Surrogate-model predictions

Task: estimate the surrogate hybrid DFT (HSE06) result for a nearest-neighbor Cu_i–Sn_Al pair in sapphire (Al2O3) (remark: shallow levels aren't counted).
Answer: (+3/+4) defect level above the top of the valence band 0.29 eV

Q: What does ML-estimated hybrid DFT (HSE06) give for a nearest-neighbor Va_O–Mo_Zr pair in baddeleyite (ZrO2) (remark: shallow levels aren't counted)?
A: The (0/+1) defect level above the top of the valence band is 3.77 eV.

Task: estimate the surrogate hybrid DFT (HSE06) result for a nearest-neighbor Zr_Hf–Nb_Hf pair in monoclinic HfO2 [P21/c] (remark: shallow levels aren't counted).
Answer: (−1/0) defect level above the top of the valence band 4.5 eV

Q: What does surrogate hybrid DFT (HSE06) give for a nearest-neighbor W_Hf–Ca_Zr pair in ZrHfO4 [Pc] (modeled as an ordered alloy) (remark: shallow levels aren't counted)?
A: The (−5/−4) defect level above the top of the valence band is 5.27 eV.

Q: What does ML-predicted hybrid DFT (HSE06) give for a nearest-neighbor Fe_C–As_Si pair in 3C-SiC [F-43m] (remark: shallow levels aren't counted)?
A: The (0/+1) defect level above the top of the valence band is 2.22 eV.

Q: What does estimated hybrid DFT (HSE06) give for interstitial C next to interstitial N in wurtzite GaN [P63mc] (remark: shallow levels aren't counted)?
A: The (−1/0) defect level above the top of the valence band is 2.83 eV.